Calculated results with some random noise added

bixbyite In2O3, complex of fluorine on the oxygen site and the indium vacancy
functional: approximate HSE06
remark: the host may rearrange around F_O–v_In(+1)
binding energy for F_O(+1) + v_In(0) → F_O–v_In(+1): 1.11 eV